Estimates, from a fitted model

Keep in mind that the ML-estimated highest optical phonon frequency of Gd0.8La0.2 is 122 cm⁻¹.
Keep in mind that the ML-estimated highest optical phonon frequency of Zn4Ta2O9 is 835 cm⁻¹.